Surrogate-model predictions

Q: What does ML-r2SCAN+rVV10 give for P-421c Pd4S(100) on I-42d MgGeP2(100) (remark: this method failed a lab check: work of separation)?
A: The work of separation is 2.7 J m⁻².

Q: What does ML-r2SCAN+rVV10 give for Ni(111) on top of wurtzite-structured ZnO(11−20) (remark: this method failed a lab check: a work of adhesion's change between two substrates)?
A: The work of separation is 1.8 J m⁻².

Q: What does ML-r2SCAN+rVV10 give for tetragonal MnIr(101)/grossite CaAl4O7(100) (remark: this method failed a lab check: work of separation)?
A: The work of separation is 1.2 J m⁻².

Task: estimate the ML-r2SCAN+rVV10 result for rhombohedral PdCoO2(0001)/hexagonal SrPd5(0001).
Answer: work of separation 4 J m⁻²

Q: What does ML-r2SCAN+rVV10 give for Pm-3m TbMg(111) on F-43m BAs(110) (remark: this method failed a lab check: work of separation)?
A: The work of separation is 2.4 J m⁻².

Q: What does ML-r2SCAN+rVV10 give for hexagonal NdGa2(0001)/cubic BaF2(111) (remark: this method failed a lab check: work of separation)?
A: The work of separation is 1 J m⁻².

Q: What does ML-r2SCAN+rVV10 give for Fm-3m SrO(100) on R-3c PrAlO3(11-20)?
A: The work of separation is 0.9 J m⁻².

Q: What does ML-r2SCAN+rVV10 give for Ag(111) on TaB(111) (CrB structure) (remark: this method has passed no lab check, and failed one on pairs that react)?
A: The work of separation is 2.5 J m⁻².